At the ML-r2SCAN+rVV10 with HSE06 band edges level, monolayer GaTe on TaN(100) (remark: this method failed a lab check) shows a φ_Bn of 0.47 eV.

At the ML-r2SCAN+rVV10 with HSE06 band edges level, 1L-GaS supported on Hf (0001) (remark: this method failed a lab check) shows a φ_Bn of 1.67 eV.